Approximate values from a learned model for real and hypothetical materials.

We ran ML-HSE06+SOC on the interface of In0.6875Al0.0625Ga0.25As with MgSe0.625Te0.375 on a (001) InP substrate and found that its estimated band gap of the first layer is 0.59 eV.
We ran ML-HSE06 on rhombohedral La2O6SbSc in R-3, No. 148 and found that its electronic polarizability is 19.3 Å³ per formula unit.